{"compound": "largely disordered W3Ni electrode on a-HfO2, with 7 O/nm² at the interface", "method": "ML-r²SCAN", "remark": "a learned potential made the glass", "W_sep (unrelaxed) [J/m²]": 2.61}
{"compound": "crystalline Lu3Mg electrode on a-ZrO2", "method": "ML-r²SCAN", "remark": "a learned potential made the glass", "W_sep (unrelaxed) [J/m²]": 4.83}